Rough figures, taken from calculations and perturbed at random

{"formula": "Si", "case": "substitutional In impurity paired with a substitutional Sn impurity (In_Si–Sn_Si)", "xc": "approximate DFT-HSE06", "acceptor level (0/-1) above Ev [eV]": 0.22}
{"formula": "α-quartz SiO₂", "case": "Si-site Ge paired with a Cu interstitial defect (Ge_Si–Cuᵢ)", "xc": "approximate DFT-HSE06", "remark": "the host may rearrange around Ge_Si–Cu_i(-1); the host may rearrange around Cu_i(-1)", "pairing energy (positive if bound) for Fermi energy at the conduction band edge [eV]": 1.58}